ZrGe on ZnO(0001) was studied in ML-DFT (r2SCAN), where its interfacial energy γ equals -2.8 J m⁻².
NbCrN in contact with AlP (001) was studied in ML-DFT (r2SCAN), where its interfacial energy γ equals 0.5 J m⁻².
Within ML-DFT (r2SCAN), Zr2Ag on GaN(0001) is found to have an interfacial energy γ of -0.6 J m⁻².
ZrCu5 in contact with GaAs (001) was studied in ML-DFT (r2SCAN), where its interfacial energy γ equals 0.5 J m⁻².
Within ML-DFT (r2SCAN), Ru2Si in contact with InAlP2 (001) is found to have an interfacial energy γ of 0.7 J m⁻².
Pd3P on InGaP2(001) was studied in ML-DFT (r2SCAN), where its interfacial energy γ equals 0.5 J m⁻².
Within ML-DFT (r2SCAN), Zr5Si3 in contact with AlN (0001) is found to have an interfacial energy γ of 2.1 J m⁻².
SrSi in contact with BP (001) was studied in ML-DFT (r2SCAN), where its interfacial energy γ equals 0.2 J m⁻².
HfGe on 3C-SiC(110) was studied in ML-DFT (r2SCAN), where its interfacial energy γ equals 2.1 J m⁻².
RhGa in contact with Si (111), with interfacial Mg was studied in ML-DFT (r2SCAN), where its interfacial energy γ equals 0.2 J m⁻².
Within ML-DFT (r2SCAN), ZrW2 on ZnO(0001) is found to have an interfacial energy γ of -4.2 J m⁻².
Zr3Cu4Si2 in contact with CdTe (001) was studied in ML-DFT (r2SCAN), where its interfacial energy γ equals 0.4 J m⁻².
Within ML-DFT (r2SCAN), Zr2Cu in contact with AlGaN2 (10-10) is found to have an interfacial energy γ of -0.9 J m⁻².
BeCu in contact with ZnS (001) was studied in ML-DFT (r2SCAN), where its interfacial energy γ equals 0.9 J m⁻².
Within ML-DFT (r2SCAN), YPt2 in contact with InAlAs2 (001) is found to have an interfacial energy γ of 0.4 J m⁻².
Within ML-DFT (r2SCAN), MoNi3 in contact with AlGaAs2 (110) is found to have an interfacial energy γ of 0.9 J m⁻².
Sc3Si5 in contact with Ge (111) was studied in ML-DFT (r2SCAN), where its interfacial energy γ equals 0.2 J m⁻².
TiNi in contact with Si (001), with interfacial P was studied in ML-DFT (r2SCAN), where its interfacial energy γ equals -0.1 J m⁻².
Within ML-DFT (r2SCAN), HfRh on diamond(110) is found to have an interfacial energy γ of 3.3 J m⁻².
TaRh3 in contact with Si (001), with interfacial N was studied in ML-DFT (r2SCAN), where its interfacial energy γ equals -0.7 J m⁻².
Within ML-DFT (r2SCAN), TiB in contact with InP (001) is found to have an interfacial energy γ of 0.7 J m⁻².
Within ML-DFT (r2SCAN), PtGa2 on In2AsP(001) is found to have an interfacial energy γ of 0.8 J m⁻².
MoIr on CdZnTe2(001) was studied in ML-DFT (r2SCAN), where its interfacial energy γ equals 1.5 J m⁻².
Within ML-DFT (r2SCAN), ZrNi2Si2 on GaAs(001) is found to have an interfacial energy γ of 1.0 J m⁻².